Note: every value here is a machine-learned estimate of the named method's result; none was calculated or measured. Some random noise has been added.

With exchange and correlation described by ML-HSE06, the pair binding energy (neutral charge states, negative if unbound) for the 1NN complex of an interstitial vanadium atom with Te at a site normally held by O in La2O3 (P-3m1) is 0.71 eV.
In ML-HSE06, the binding energy (drop in energy from two distant neutral defects to one neutral pair) associated with the 1NN complex of the Mn-on-Ga substitution with the Sb vacancy in GaSb is about 0.7 eV.
The value we adopt for the ML-HSE06 complex binding energy (sum of the two neutral formation energies minus that of the neutral pair) of substitutional Sn on the Mg site and Fe on the Mg sublattice side by side in MgO (Fm-3m) is 1.5 eV.
The binding energy that ML-HSE06 assigns to one Ba atom in place of a host Ga atom with one Ta atom in an interstitial position as its nearest neighbour in In0.5Ga0.5As, with In and Ga in alternate (001) planes (the real alloy is mostly random) (remark: all defects neutral) is 1.30 eV.
Turning to Hf at an interstitial site and Sb at a site normally held by N side by side in bulk hexagonal BN, the ML-HSE06 pair binding strength (energy by which the neutral pair lies below its separate neutral constituents) amounts to about 0.92 eV.
Note that the ML-HSE06 pair binding strength (energy by which the neutral pair lies below its separate neutral constituents) for an interstitial Na atom as a nearest neighbour of the O interstitial in monoclinic ZrO2 is about 2.6 eV.
The binding energy (separated minus paired, all defects neutral) for the nearest-neighbour pair of Ta occupying one La site and the Ba_La substitutional defect in La2O3 (P-3m1), according to ML-HSE06, is about 4.5 eV.
Note on one F atom in place of a host O atom directly beside the H_i defect in tetragonal SrTiO3 (remark: all defects neutral): defect-pair binding energy with ML-HSE06 is about 0.34 eV.
Checked the ML-HSE06 pairing energy (isolated neutral defects minus neutral pair, positive if bound) for the nearest-neighbour pair of S on the Se sublattice and the N interstitial in bulk 2H-WSe2 and got 0.7 eV.
Note on substitutional Fe on the Zn site as a nearest neighbour of the Sb-on-Te substitution in zinc-blende ZnTe: binding energy (energy released when two neutral defects form a neutral pair) with ML-HSE06 is 1.9 eV.
For reference, the ML-HSE06 neutral complex binding energy for the Ag interstitial paired with an extra W atom between lattice sites at nearest-neighbour distance in zinc-blende BAs is 1.0 eV.
Here the complex binding energy (sum of the two neutral formation energies minus that of the neutral pair) for the nearest-neighbour pair of interstitial Nb and the Fe interstitial in litharge-type SnO is given by ML-HSE06 as 0.1 eV.
The ML-HSE06 pair binding energy for interstitial Pt and a vacant Te site on neighbouring sites in zinc-blende CdTe (remark: all defects neutral) is about 2.13 eV.
Our ML-HSE06 estimate of the defect-defect binding energy for the nearest-neighbour configuration of interstitial Au and Ba on the La sublattice in hexagonal La2O3 (remark: all defects neutral) is 1.4 eV.
Based on ML-HSE06, the neutral binding energy (referenced to the two isolated neutral defects, positive if pairing is favoured) for Br on the O sublattice directly beside Ti on the Mg sublattice in MgO (Fm-3m) is estimated at about 0.0 eV.
The predicted neutral binding energy (referenced to the two isolated neutral defects, positive if pairing is favoured) for the 1NN complex of the Te_O substitutional defect with an interstitial S atom in monoclinic HfO2, using ML-HSE06, is about 2.43 eV.
